Approximate values from a learned model for possibly hypothetical materials:

When tetragonal In<sub>3</sub>LaY<sub>2</sub> (P4/mmm, #123) is calculated with ML-r²SCAN, the hyperbolic window width is 0.000 eV.

We ran ML-r²SCAN on tetragonal AuMgNSc<sub>2</sub> (P4/mmm, #123) and found that its hyperbolic window width is 0.000 eV.

We ran ML-r²SCAN on orthorhombic Ag<sub>3</sub>In<sub>6</sub>Mg<sub>4</sub>Sb<sub>3</sub>Zn<sub>2</sub> (Pmma, #51) and found that its hyperbolic window width is 0.000 eV.

We ran ML-r²SCAN on hexagonal Ru<sub>3</sub>W (P6<sub>3</sub>/mmc, #194) and found that its hyperbolic window width is 0.000 eV.

When Y3ScMg12 (P4/mmm) is calculated with ML-r²SCAN, the hyperbolic window width is 0.000 eV.

When orthorhombic Bi<sub>6</sub>Ca<sub>5</sub>Gd (Cmmm, #65) is calculated with ML-r²SCAN, the hyperbolic window width is 0.695 eV.

When orthorhombic Au<sub>4</sub>PtTi<sub>4</sub>Y<sub>4</sub> (Pmmm, #47) is calculated with ML-r²SCAN, the hyperbolic window width is 0.000 eV.

When tetragonal Mn<sub>4</sub>Zn (P-42<sub>1</sub>c, #114) is calculated with ML-r²SCAN, the hyperbolic window width is 0.000 eV.

When tetragonal MgRh<sub>4</sub>Si<sub>3</sub>Y<sub>2</sub> (P-4m2, #115) is calculated with ML-r²SCAN, the hyperbolic window width is 0.000 eV.

When rhombohedral Fe<sub>2</sub>N<sub>3</sub> (R-3m, #166) is calculated with ML-r²SCAN, the hyperbolic window width is 0.003 eV.

When orthorhombic AlCa<sub>2</sub>Co<sub>3</sub>Lu<sub>2</sub> (Pmm2, #25) is calculated with ML-r²SCAN, the hyperbolic window width is 0.000 eV.

When hexagonal Mo<sub>3</sub>RbTe<sub>3</sub> (P6<sub>3</sub>/m, #176) is calculated with ML-r2SCAN+rVV10, the hyperbolic window width is 0.417 eV.